# Predictions of a model fitted to DFT for real and hypothetical materials

When hexagonal CaIn₂P₂ (P6₃/mmc) is calculated with ML-r²SCAN, the low-frequency dielectric constant is 17.
When tetragonal AlMn₄O₈ (I4₁) is calculated with ML-HSE, the low-frequency dielectric constant is 12.
When hexagonal GeLa₃LiS₇ (P6₃) is calculated with ML-r2SCAN and r2SCAN+rVV10, the low-frequency dielectric constant is 16.
We ran ML-GGA-PBEsol on orthorhombic CaGeO₁₃Sn₂Th₄ (P2₁2₁2₁) and found that its low-frequency dielectric constant is 26.
We ran ML-r²SCAN on orthorhombic AgGaO₄Pt (Imma) and found that its low-frequency dielectric constant is 11.
When CaZn7Sn8O24 (P42nm) is calculated with ML-r2SCAN+U and PBEsol+U, the low-frequency dielectric constant is 14.
We ran ML-r2SCANh on AgGaS2 (I-42d) and found that its low-frequency dielectric constant is 9.
When monoclinic rubidium dysprosium sulfate (P2/c) is calculated with ML-r²SCAN, the low-frequency dielectric constant is 7.
When orthorhombic europium arsenate (Cccm) is calculated with ML-r²SCAN, the low-frequency dielectric constant is 11.
When hexagonal Fe₄MgO₇Sr (P6̄2c) is calculated with ML-r2SCAN+U, with HSE06's ε∞, the low-frequency dielectric constant is 19.
We ran ML-r2SCAN and HSE06 on triclinic ClCsO₆Ru (P1̄) and found that its low-frequency dielectric constant is 7.
When CaBiNbO5 (P21) is calculated with ML-r2SCANh, the low-frequency dielectric constant is 23.
When monoclinic Fe₃GaO₆ (Cm) is calculated with ML-HSE, the low-frequency dielectric constant is 17.
When Ag2Cr3TaS8 (P2/m) is calculated with ML-HSE, the low-frequency dielectric constant is 19.
We ran ML-r²SCAN on monoclinic C₂₁Ga₄N₂₄S₃Y₄ (C2/c) and found that its low-frequency dielectric constant is 5.6.
We ran ML-r²SCAN on monoclinic F₇LuRh (P2₁) and found that its low-frequency dielectric constant is 8.
We ran ML-r2SCANh on orthorhombic InO₃Tm (Pmm2) and found that its low-frequency dielectric constant is 16.
When triclinic CaFeLaO₆W (P1) is calculated with ML-r2SCAN+U and HSE06, the low-frequency dielectric constant is 24.
When Li2YAlTe2Se2 (Cmmm) is calculated with ML-r²SCAN, the low-frequency dielectric constant is 14.
We ran ML-r²SCAN on PbCuMo2O8 (I-4m2) and found that its low-frequency dielectric constant is 21.
We ran ML-r2SCANh on trigonal ordered Mg₀.₂₅Cd₀.₇₅SnAs₀.₃₇₅P₁.₆₂₅ (P3) and found that its low-frequency dielectric constant is 12.
We ran ML-r²SCAN on rhombohedral BeCl₁₂Zr₆ (R3̄) and found that its low-frequency dielectric constant is 8.
When monoclinic FO₃RbSe (P2₁/c) is calculated with ML-r²SCAN, the low-frequency dielectric constant is 5.0.
We ran ML-r2SCAN and r2SCAN+rVV10 on trigonal Bi₂STe₂ (P3̄c1) and found that its low-frequency dielectric constant is 62.
When trigonal cadmium bromide (P3m1) is calculated with ML-r2SCAN and r2SCAN+rVV10, the low-frequency dielectric constant is 7.
We ran ML-PBE0 on hexagonal GeInO₆Ta (P6₃cm) and found that its low-frequency dielectric constant is 18.
When SrCoAs2O7 (P21/c) is calculated with ML-r2SCAN+U and HSE06, the low-frequency dielectric constant is 8.
When monoclinic CaCd₂Se₃ (Cc) is calculated with ML-r²SCAN, the low-frequency dielectric constant is 8.
When trigonal Mn₄O₉Os₂ (P3̄c1) is calculated with ML-r2SCAN+U and HSE06, the low-frequency dielectric constant is 17.
We ran ML-PBEsol+U on monoclinic Na₅O₆Os (C2/m) and found that its low-frequency dielectric constant is 16.
We ran ML-r2SCAN+U+rVV10 and HSE06 on tetragonal ordered ThCd₀.₅Zn₀.₅AsN (P4/nmm) and found that its low-frequency dielectric constant is 28.
When cubic Co₃MnS₄ (P4̄3m) is calculated with ML-r2SCAN+U and HSE06, the low-frequency dielectric constant is 8.